Machine-learning estimates for real and hypothetical materials:

ML-r2SCAN+rVV10 with HSE06 band edges run on Pnma BaCu2S2(001) on I4/mmm Cs2HgO2(110) finished: valence-band offset (film minus the substrate) = 1.9 eV
ML-r2SCAN+rVV10 with HSE06 band edges run on Pmn21 AgCd2GaS4(010) on F-43m CdTe(111)B, fit 2 finished: valence-band offset (film minus the substrate) = -0.7 eV
ML-r2SCAN+rVV10 with HSE06 band edges run on orthorhombic CaTiO3(001)/rhombohedral Al2O3(0001) interface finished: valence-band offset (film minus the substrate) = 0.2 eV
ML-r2SCAN+rVV10 with HSE06 band edges run on tetragonal AgAlSe2(110)/cubic CdTe(100) interface finished: valence-band offset (film minus the substrate) = -0.6 eV
ML-r2SCAN+rVV10 with HSE06 band edges run on P63/mmc SrIn2P2(0001) on P-4m2 InGaP2(100) [zincblende (110)] finished: valence-band offset (film minus the substrate) = 0.6 eV
ML-r2SCAN+rVV10 with HSE06 band edges run on R-3c CaCO3(10-14) on Fm-3m HfO2(111) finished: valence-band offset (film minus the substrate) = -0.3 eV
ML-r2SCAN+rVV10 with HSE06 band edges run on orthorhombic SrBi2Ta2O9(100)/rhombohedral Al4C3(0001) interface finished: valence-band offset (film minus the substrate) = -2.5 eV
ML-r2SCAN+rVV10 with HSE06 band edges run on Fd-3m ZnGa2O4(100) on P63mc CdSe(11-20) finished: valence-band offset (film minus the substrate) = -2.4 eV
ML-r2SCAN+rVV10 with HSE06 band edges run on Fm-3m SnF3(100) on P-4m2 AlInAs2(100) [zincblende (110)] finished: valence-band offset (film minus the substrate) = -2.6 eV
ML-r2SCAN+rVV10 with HSE06 band edges run on Fm-3m K2Se(110) on R-3 CaPdF6(10-11), fit 3 finished: valence-band offset (film minus the substrate) = 3.1 eV
ML-r2SCAN+rVV10 with HSE06 band edges run on Pnma LaFeO3(100) on Ama2 Sr2SnS4(010), fit 2 finished: valence-band offset (film minus the substrate) = -0.7 eV
ML-r2SCAN+rVV10 with HSE06 band edges run on tetragonal CaHCl(001)/tetragonal CuInS2(110) interface finished: valence-band offset (film minus the substrate) = -1.8 eV
ML-r2SCAN+rVV10 with HSE06 band edges run on Pnma GeSe(100) on F-43m SiGe(110) finished: valence-band offset (film minus the substrate) = -0.5 eV
ML-r2SCAN+rVV10 with HSE06 band edges run on rhombohedral NaBiO3(0001)/monoclinic InGa3N4(010) [wurtzite (11-20)] interface finished: valence-band offset (film minus the substrate) = -2.4 eV
ML-r2SCAN+rVV10 with HSE06 band edges run on rhombohedral Bi2GeTe4(0001)/rhombohedral KNdTe2(0001) interface, coincidence cell 2 (remark: 4f levels left out) finished: valence-band offset (film minus the substrate) = -1.1 eV
ML-r2SCAN+rVV10 with HSE06 band edges run on cubic PbS(100)/chalcopyrite MgGeP2(001) interface finished: valence-band offset (film minus the substrate) = 0.5 eV
ML-r2SCAN+rVV10 with HSE06 band edges run on R-3c InF3(0001) on Fm-3m Rb2O(111), fit 2 finished: valence-band offset (film minus the substrate) = -5.7 eV
ML-r2SCAN+rVV10 with HSE06 band edges run on Fm-3m LiI(100) on Pnma MoO3(100) finished: valence-band offset (film minus the substrate) = 2.9 eV
ML-r2SCAN+rVV10 with HSE06 band edges run on rhombohedral CdCl2(0001)/tetragonal MgF2(100) interface finished: valence-band offset (film minus the substrate) = 2.8 eV
ML-r2SCAN+rVV10 with HSE06 band edges run on hexagonal GaN(10-10)/trigonal La2O3(0001) interface finished: valence-band offset (film minus the substrate) = 1.0 eV
ML-r2SCAN+rVV10 with HSE06 band edges run on orthorhombic In4Se3(010)/tetragonal GeO2(110) interface finished: valence-band offset (film minus the substrate) = 3.5 eV
ML-r2SCAN+rVV10 with HSE06 band edges run on Ia-3 Lu2O3(100) on Cmcm CaSO4(010) finished: valence-band offset (film minus the substrate) = 1.4 eV
ML-r2SCAN+rVV10 with HSE06 band edges run on C2/m Al2O3(100) on P41212 TeO2(100) finished: valence-band offset (film minus the substrate) = -0.8 eV
ML-r2SCAN+rVV10 with HSE06 band edges run on hexagonal ZnO(11-20)/stannite Cu2CdGeTe4(001) interface finished: valence-band offset (film minus the substrate) = -1.6 eV